1. Ti2Al4Zn18Ir7 in Immm: ML-r2SCAN formation energy -0.38 eV per atom
2. Al$_{2}$Ga$_{2}$N$_{3}$Pb$_{2}$ in Pmm2: ML-r2SCAN formation energy -0.62 eV per atom